Properties predicted by machine learning for possibly hypothetical materials (not first-principles results):

[ML-DFT-r2SCAN] Pt2Y [Fd-3m, cubic], (100) face: workfunction = 3.58 eV
[ML-r2SCAN+rVV10] SnS monolayer supported on Rh(111): rigid work of separation = 2.05 J/m²
[ML-DFT-r2SCAN] glassy Ga24Se39S37 (at.%) (remark: a learned potential made the glass): static dielectric constant ε_0 = 10.0
[ML-DFT-r2SCAN] O3SZn4 [P63mc, hexagonal], (10-10) face, from the bulk band edges: ionization potential (IP) = 6.26 eV
[ML-DFT-r2SCAN] stannous chloride [P-3m1, trigonal], (0001) face: ionization potential (IP) = 6.69 eV
[ML-r2SCAN with HSE06 band edges] BaAl(BO3)F2 [P-62c], Mg on Al's site (remark: further charges may be stable): (0/−1) CTL above the VBM = 2.20 eV
[ML-r2SCAN+rVV10] δ-Ni2Si(100) on a cubic YPd3(100) substrate (remark: this method failed a lab check): work of separation per unit area = 3.75 J/m²
[ML-r2SCAN+rVV10] Ba11Ta6S26 [P1]: effective mass (holes) = 2.75 m_0
[ML-DFT-r2SCAN] glassy P0.66Y0.34O1.793N0.245 (remark: a learned potential made the glass): energy of formation = -2.81 eV per atom
[ML-r2SCAN+rVV10] TaTePt2Pb2Se2 [P-1], (010) surface: surface energy = 0.38 J/m²
[ML-DFT-r2SCAN] CoNiTa6 [Pm-3, cubic]: bulk modulus K = 215 GPa
[ML-DFT-r2SCAN] LaW on an amorphous ZrO2 substrate (remark: a learned potential made the glass): unrelaxed work of adhesion = 3.34 J/m²
[ML-DFT-HSE06] F4FrHgRb [I4mm, tetragonal]: predicted band gap = 3.74 eV
[an ML model of an optimally tuned hybrid with spin-orbit coupling] AgRbSiTe3 [C2/m, monoclinic]: predicted band gap = 1.74 eV
[ML-r2SCAN+rVV10] monoclinic TaAs2(20-1) on a cubic ScAuSn(110) substrate (remark: this method failed a lab check): work of separation per unit area = 2.03 J/m²
[ML-DFT-r2SCAN] Y5Sn3 in contact with Ge(111): interfacial energy γ = -0.33 J/m²
[ML-DFT-r2SCAN] glassy Hf0.78Al0.18Zr0.04O0.995N0.61 (remark: a learned potential made the glass): static dielectric constant ε_0 = 21.6
[ML-DFT-r2SCAN] O3Rb3Sc [P21/c, monoclinic]: bulk modulus K = 34.4 GPa
[ML-DFT-r2SCAN] In2WN2 [R-3m]: enthalpy of formation = -0.20 eV per atom
[ML-r2SCAN+rVV10 with HSE06 band edges] Fm-3m KBr(100) on P-3m1 Hf2N2S(0001): VBM of the film relative to the substrate = -1.71 eV
[ML-DFT-r2SCAN] F8HgK2Pd [P2, monoclinic]: predicted band gap = 2.10 eV
[ML-r2SCAN+rVV10] HfS2 monolayer supported on Ag(110): rigid work of separation = 0.82 J/m²
[ML-DD-RSH-CAM] B12H12KNa [P1, triclinic], H-site vacancy (VH) (remark: further charges may be stable): (+1/0) CTL above the VBM = 3.98 eV
[ML-DFT-r2SCAN] O6SnTa3 [P-1, triclinic], (010) face: surface energy = 0.52 J/m²
[ML-r2SCAN+rVV10] amorphous Hf80Y20 oxynitride with 40% N (remark: a learned potential made the glass): mass density = 8.97 g/cc
[ML-r2SCAN with HSE06 band edges] Zr3Co in contact with Si(100) (remark: this method failed a lab check): electron injection barrier = 0.27 eV
[ML-DFT-r2SCAN] GaMnSc6Sn2Sr5 [P-62m, hexagonal]: plasma energy = 1.44 eV
[ML-r2SCAN+rVV10, without spin-orbit coupling, averaged at 300 K, over all directions] CaSn7Te8 [R3, rhombohedral]: direction-averaged hole mass = 0.158 m_0
[ML-DFT-HSE06] Ca3Pb2O7 [Cmc21], (100) surface, from the bulk band edges: ionization potential (IP) = 5.69 eV
[ML-r2SCAN+rVV10 with HSE06 band edges] P-3m1 Ag2F(10-10) on Fm-3m PbS(100) (remark: this method failed a lab check): electron injection barrier = 0.23 eV
[ML-DFT-r2SCAN] Y3Mg3ZnBiS8 [P3121]: high-frequency dielectric constant ε_∞ (r2SCAN) = 7.34
[ML-DFT-HSE06] C11H9FN2O2 [R3]: predicted band gap = 4.23 eV